Estimates, from a fitted model

Columns: ML-estimated melting temperature T_m [kelvin]; ML-estimated average volume per atom [Å³ per atom]; ML-estimated Debye temperature [K]; ML-estimated formation enthalpy [eV/atom]; ML-estimated highest phonon frequency [cm⁻¹]
Sn2HgS3: 841, 24, 181, -0.43, 286
CuH2: 599, 7.4, 412, 0.13, 1763
RbTe2: 800, 40, 133, -0.64, 166
Pr26In9Ir8: 1183, 28, 177, -0.61, 160
Rb2PtBr6: 797, 32, 124, -1.2, 238
AgCu2S2: 1047, 17.0, 231, -0.22, 337
CeBe3: 1670, 14.3, 452, -0.14, 653
Fm-3m K3LaCl6: 971, 33, 192, -2.4, 252
GeHgLi2O4: 1267, 11.9, 339, -1.8, 777
RbGe2: 912, 30, 202, -0.21, 272
Ba2Mg(YO2)6: 2241, 14.4, 462, -3.7, 661
NaGaSn: 736, 26, 215, -0.21, 219
CsGdPd3: 1243, 23, 171, -0.56, 195
Cs3PrBr6: 1035, 43, 115, -2.2, 166
BAl2: 1242, 12.5, 628, -0.10, 643
NaCdF3: 1107, 13.7, 326, -2.6, 450
KO2Yb: 2078, 15.3, 372, -3.0, 506
FeI3: 619, 36, 120, -0.30, 214
TiSP: 1501, 15.5, 527, -1.2, 427
Zn2Sn: 602, 21, 250, -0.01, 158
I4/mmm PrSi0.2P1.8Ru2: 1959, 16.8, 366, -1.0, 443
Tb2Sm4O9: 2466, 15.3, 379, -3.8, 597
GaBi3I12: 589, 42, 108, -0.43, 196
MnInPt: 1450, 17.9, 216, -0.48, 198
Na2MgH8N4: 584, 10.2, 435, -0.41, 3336
TmScO3: 2396, 12.1, 511, -3.9, 667
Fm-3m TaC0.9016N0.0784: 3748, 11.0, 569, -0.75, 684
InP3S6: 753, 23, 212, -0.34, 547
Bi0.25Y0.75F3: 1268, 13.3, 366, -3.9, 508
NaAlW3S8: 1476, 19.2, 283, -0.9, 518
Eu0.85Pr0.15O: 2272, 16.8, 340, -3.2, 304
YAl8Ga2Sb11: 1101, 29, 268, -0.32, 346